formula  symmetry  functional  result
CoNiMo6SeS7  P1, No. 1  ML-DFT (r2SCAN)  G 42.4 GPa
ferroelectric orthorhombic ZrO2(110) with a cubic La2O3(110) overlayer  -  ML-r2SCAN+rVV10 with HSE06 band edges  VBO (film − the substrate) 0.02 eV